Approximate values from a learned model for real and hypothetical materials (not simulated directly):

## CsSc3O5 in Cmcm
ML-r²SCAN+rVV10 results
estimated band gap E$_g$: 3.90 eV

## Pr$_7$C$_3$I$_{10}$ in P$\bar{1}$
ML-r²SCAN+rVV10 results
remark: 4f levels left out
estimated band gap E$_g$: 0.00 eV

## In$_8$Co$_8$Ag$_7$Pd$_7$Pb$_7$ in P$\bar{1}$
ML-DFT (r2SCAN) results
estimated band gap E$_g$: 0.00 eV

## Rb$_3$Sc$_3$Zn$_3$MoS$_6$O$_{24}$ in P2$_1$/c
ML-DFT (r2SCAN) results
estimated band gap E$_g$: 1.57 eV

## CaMgPdNi in F$\bar{4}$3m
ML-r²SCAN+rVV10 results
estimated band gap E$_g$: 0.00 eV

## TiPd5Hg2 in I4/mmm
ML-DFT (r2SCAN) results
estimated band gap E$_g$: 0.00 eV

## Ni$_3$GaAs$_3$ in P3m1
ML-r²SCAN+rVV10 results
estimated band gap E$_g$: 0.00 eV

## Ba$_2$Pt$_3$Ta in I4mm
ML-DFT (r2SCAN) results
estimated band gap E$_g$: 0.00 eV

## Mg$_3$In$_2$Ga$_5$Ni$_4$ in I4/mmm
ML-DFT (r2SCAN) results
estimated band gap E$_g$: 0.00 eV

## Rb$_2$Sn$_2$S$_5$ in C2/c
ML-r²SCAN+rVV10 results
estimated band gap E$_g$: 1.96 eV

## Ni2OsPt2 in C2/m
ML-DFT (r2SCAN) results
estimated band gap E$_g$: 0.00 eV

## La$_3$AlPo$_6$ in Cmc2$_1$
ML-DFT (r2SCAN) results
estimated band gap E$_g$: 1.22 eV

## Rb$_3$KAs$_2$O$_5$ in Cm
ML-DFT (r2SCAN) results
estimated band gap E$_g$: 3.73 eV

## Hf$_3$Zn$_3$Si$_6$Ge in Fm$\bar{3}$m
ML-DFT (PBEsol) results
estimated band gap E$_g$: 0.00 eV

## Rb3HTe in Pm-3m
ML-DFT (r2SCAN) results
estimated band gap E$_g$: 3.08 eV

## U$_5$Re$_3$O$_{20}$ in P1
ML-r²SCAN+U results
estimated band gap E$_g$: 0.34 eV

## ScRh$_3$O$_6$ in Cmmm
ML-DFT (r2SCAN) results
estimated band gap E$_g$: 0.00 eV

## MgRh$_2$O$_4$ in R3m
ML-DFT (r2SCAN) results
estimated band gap E$_g$: 1.14 eV

## LuPbO$_3$ in C2/m
ML-r²SCAN+U results
estimated band gap E$_g$: 1.43 eV

## SrMn$_2$Pd$_3$ in I4$_1$/amd
ML-DFT (r2SCAN) results
estimated band gap E$_g$: 0.00 eV

## CaVCr2GaCoO12 in P-1
ML-r²SCAN+U results
estimated band gap E$_g$: 1.56 eV

## BaGa$_2$Bi$_3$ in P4/m
ML-r²SCAN+rVV10 results
estimated band gap E$_g$: 0.00 eV

## CaYNi$_8$Sn$_2$ in F$\bar{4}$3m
ML-DFT (r2SCAN) results
estimated band gap E$_g$: 0.00 eV

## ScInO3 in Cm
ML-DFT (PBEsol) results
estimated band gap E$_g$: 2.30 eV